{"formula": "In1 Na1 Te2", "sg": "I4/mcm", "case": "neutral Te vacancy (V_Te), Te-rich", "xc": "ML-r2SCAN+rVV10", "formation energy [eV]": 1.86}
{"formula": "AgInS2", "sg": "R3m", "case": "neutral S vacancy, S-rich", "xc": "ML-r2SCAN+rVV10", "formation energy [eV]": 1.57}
{"formula": "Bi1 S6 Sb3", "sg": "R-3m", "case": "neutral S vacancy (V_S), S-rich", "xc": "ML-r2SCAN+rVV10", "formation energy [eV]": 1.42}
{"formula": "Ba1 Pt1 Sr1", "sg": "P3m1", "case": "neutral Pt vacancy (V_Pt), Pt-rich", "xc": "ML-DFT (r2SCAN)", "formation energy [eV]": 1.76}
{"formula": "Mn1 Pt2 Y1", "sg": "P4/mmm", "case": "neutral Mn vacancy (V_Mn), Mn-rich", "xc": "ML-DFT (r2SCAN)", "formation energy [eV]": 1.34}
{"formula": "LaYSb2Se6", "sg": "P21/c", "case": "neutral Se vacancy, Se-rich", "xc": "ML-r2SCAN+rVV10", "formation energy [eV]": 1.91}
{"formula": "Gd1 P3 Sr3", "sg": "Cmce", "case": "neutral Sr vacancy (V_Sr), Sr-rich", "xc": "ML-DFT (r2SCAN)", "formation energy [eV]": 4.15}
{"formula": "Ca1 O6 V2", "sg": "P21/c", "case": "neutral Ca vacancy (Vac_Ca), Ca-rich", "xc": "ML-DFT (r2SCAN)", "formation energy [eV]": 10.51}
{"formula": "Ba1 O14 Ta8", "sg": "Pbam", "case": "neutral O vacancy (V_O), O-rich", "xc": "ML-hybrid DFT (HSE06)", "formation energy [eV]": 5.44}
{"formula": "As1 S5 Sr6", "sg": "C2/m", "case": "neutral Sr vacancy (V_Sr), Sr-rich", "xc": "ML-DFT (r2SCAN)", "formation energy [eV]": 5.78}
{"formula": "Ho3Th24Ni9AsIr12S5", "sg": "Immm", "case": "neutral Ni vacancy, Ni-rich", "xc": "ML-r2SCAN+rVV10", "formation energy [eV]": 1.02}
{"formula": "Ge1 La3 N1", "sg": "Pm-3m", "case": "neutral La vacancy (V_La), La-rich", "xc": "ML-DFT (r2SCAN)", "formation energy [eV]": 0.94}
{"formula": "Cs1 Eu1 P1 Se4", "sg": "P21/m", "case": "neutral Eu vacancy (V_Eu), Eu-rich", "xc": "ML-r2SCAN+rVV10", "formation energy [eV]": 4.36}
{"formula": "Ag6 Ga4 La1", "sg": "P-6m2", "case": "neutral Ga vacancy (V_Ga), Ga-rich", "xc": "ML-DFT (r2SCAN)", "formation energy [eV]": 0.95}
{"formula": "Sc2MnZrS6", "sg": "P21/c", "case": "neutral Sc vacancy, Sc-rich", "xc": "ML-DFT (r2SCAN)", "formation energy [eV]": 6.85}
{"formula": "Al1 Mn4 Mo1", "sg": "F-43m", "case": "neutral Mn vacancy (V_Mn), Mn-rich", "xc": "ML-DFT (r2SCAN)", "formation energy [eV]": 1.45}
{"formula": "C3 Hf1 Ti2", "sg": "Immm", "case": "neutral C vacancy (V_C), C-rich", "xc": "ML-DFT (r2SCAN)", "formation energy [eV]": 0.65}
{"formula": "Ba1 Se5 Si2", "sg": "I-42d", "case": "neutral Si vacancy (V_Si), Si-rich", "xc": "ML-DFT (r2SCAN)", "formation energy [eV]": 2.75}
{"formula": "Sr2AgGaN", "sg": "P21/m", "case": "neutral N vacancy, N-rich", "xc": "ML-DFT (r2SCAN)", "formation energy [eV]": 1.66}
{"formula": "Hf1 O4 Zn2", "sg": "P4122", "case": "neutral O vacancy (V_O), O-rich", "xc": "ML-DFT (r2SCAN)", "formation energy [eV]": 5.02}
{"formula": "Ga4 O7 Sr1", "sg": "C2/c", "case": "neutral Ga vacancy (V_Ga), Ga-rich", "xc": "ML-DFT (r2SCAN)", "formation energy [eV]": 8.92}
{"formula": "Cr6 Fe7 Hf1", "sg": "P212121", "case": "neutral Cr vacancy (V_Cr), Cr-rich", "xc": "ML-DFT (r2SCAN)", "formation energy [eV]": 1.42}
{"formula": "In12Te11Au2Se14", "sg": "Cm", "case": "neutral Au vacancy, Au-rich", "xc": "ML-r2SCAN+rVV10", "formation energy [eV]": 0.62}
{"formula": "Mg1 O3 Si1", "sg": "P-1", "case": "neutral Mg vacancy (V_Mg), Mg-rich", "xc": "ML-r2SCAN+U", "formation energy [eV]": 9.98}